All values below are estimates from a machine-learned model of what the named method would give, not calculations or measurements. Some random noise has been added.

ML-estimated DFT-r2SCAN puts the interface segregation energy (lowest-energy interface site minus semiconductor bulk site) for an interface between HfN and SiGe (110) containing an interstitial Ta atom (remark: an idealized interface) at -2.59 eV.
We consider C on S's site next to interstitial Ti in zinc-blende ZnS (F-43m), for which the ML-estimated DFT-HSE06 E_bind (> 0 is attractive) for neutral pair from neutral constituents is about 5.6 eV.
Within the ML-estimated DFT-HSE06 approximation, the full dissociation energy (cost of separating the cluster into a vacancy and individual dopants, all neutral) for a vacant site bordered by two Si and two Zn in substitutional positions in diamond-cubic Ge (Fd-3m) takes the value 1.4 eV.
Result for Be at a site normally held by Si located at the Si (001)/amorphous Mg$_{0.8}$Al$_{0.2}$O$_{1.1}$ boundary (remark: an idealized interface; a learned potential made the glass), ML-estimated DFT-r2SCAN level, interfacial segregation energy: about -1.0 eV.
